ML-r²SCAN gives AlZnMoAu [P3m1] a spin polarisation of current of 0 %.
ML-r2SCAN+rVV10 shifted to the HSE06 gap predicts that GaAsS3 [#12] has a birefringence at 589 nm of 0.44.
ML-r²SCAN predicts that Hf$_2$Mn$_7$ [No. 12] has an interband ε2 (5 eV) of 9.0.
ML-r²SCAN predicts that Bi$_4$O$_9$Zn$_3$ [No. 155] has a transverse sound speed of 1.67 km/s.
ML-r²SCAN gives CsSe$_4$TlZn$_2$ [No. 152] a density of 5.54 g/cm³.
ML-r²SCAN gives MnRu$_6$SnTa$_3$ [No. 2] an interband ε2 (0.5 eV) of 34.8.
ML-r²SCAN predicts that GaTa [No. 139] has a lowest plasmon of 18.7 eV.
ML-r²SCAN predicts that AsIrY [No. 189] has a resistivity times mean free path of 25.8 ×10⁻¹⁶ Ω m².
ML-r²SCAN gives AuIrSr$_5$ [No. 15] an estimated band gap with spin-orbit coupling of 0.00 eV.
ML-r2SCAN+rVV10 and r2SCAN predicts that Al$_2$SeTe$_2$ [No. 9] has a largest longitudinal g of 53 mV m/N.
ML-r²SCAN predicts that CoO$_6$PtTa [No. 102] has a highest polar longitudinal frequency of 805 cm-1.
ML-r2SCAN+U gives Ag$_2$InO$_8$RbV$_2$ [No. 147] an electron density of states mass of 7.9 m_e.
ML-r2SCAN+rVV10 gives IrLaNiY [No. 160] a cohesive energy of 5.80 eV/atom.
ML-r²SCAN gives NaU2RuO6 [#14] a cohesive energy of 6.26 eV/atom.
ML-r2SCAN+rVV10 gives the RuAl(110)/LaInO$_3$(010) interface (remark: this method failed a lab check) a contact angle of 95 degrees.
ML-r²SCAN predicts that La2Ru2VSn [Cm] has a Debye temperature of 218 K.